These calculated values have been blurred a little, so none is exact.

If you need the relative energy of the most stable configuration found at 4.52 Å separation (q = -2, closest pair set to zero) for a vacancy–Te defect pair (VGa–TeP) in gallium monophosphide (GaP), approximate r²SCAN gives 1.04 eV.
The entry for a Sc–Mg defect pair (ScGa–MgGa) in gallium mononitride (GaN) records the approximate HSE binding energy E_b (positive means attraction) for neutral defects as -0.41 eV.
The entry for a La–C defect pair (LaHf–CO) in ordered Hf0.5Zr0.5O2 (Pc, #7, ordered arrangement of the alloy atoms) records the approximate r²SCAN relative energy of the most stable configuration found at 4.24 Å separation (q = -3, closest pair set to zero) as -0.41 eV.
For YScO3/LaAl0.75Sc0.25O3 on YScO3(001), approximate dielectric-dependent hybrid + spin-orbit coupling gives the ΔE_v (YScO3 relative to LaAl0.75Sc0.25O3) as about -0.03 eV.
The approximate r2SCAN (Ansatz, on a learned potential's structure, mesh ang: 24) functional places the mean segregation energy ΔE_seg per point defect for a Σ11(113) grain boundary in iridium with silicon replacing the host atom at the small-volume site at about -0.22 eV.
Note on Cu dissolved in Al at 600 K: segregation energy at the most favourable site with approximate r²SCAN is about -0.4 eV.
The approximate r²SCAN prediction for the dopant segregation energy (interface minus Si bulk) of F as an interstitial at the interface of Si0.75Ge0.25 on Si(001) (0.84×10¹⁴ per cm²) (remark: the alloy is an ordered stand-in) is 0.0 eV.
The entry for a vacancy–P defect pair (VN–PSi) in β-trisilicon tetranitride (P6_3/m, #176) (remark: P_Si–v_N can rearrange into a lower defect) records the approximate r²SCAN metastable charge-state transition level (+2/+1) referenced to the VBM as 1.26 eV.
At the approximate HSE06 + spin-orbit coupling level, the ΔE_v (In0.25Ga0.75P relative to Al0.0625Ga0.9375As) for In0.25Ga0.75P/Al0.0625Ga0.9375As on GaAs(001) is -0.2 eV.
Note on largely disordered IrZr/a-ZrO2, interfacial oxygen 4.5 nm⁻² (remark: a learned potential made the glass): rigid work of separation with approximate r²SCAN is 4.56 J m-2.
For Be_i diffusion in bixbyite yttrium sesquioxide (doubly positive), the approximate r²SCAN 3D migration barrier is about 2.35 eV.
